LiTlPbO4 in Imma, orthorhombic by ML-r2SCAN meta-GGA -> static dielectric constant 15
Ba5BiSbO2 in P4/mmm, tetragonal by ML-HSE06 hybrid DFT -> estimated band gap 0.8 eV